ML estimates for materials that may not exist.

ML-DFT-r2SCAN run on Heusler Pd2ZrSn finished: resistivity at 300 K = 74 μΩ cm
ML-PBEsol + SOC run on Ba3NiAu (space group C2/m) finished: resistivity at 300 K = 101 μΩ cm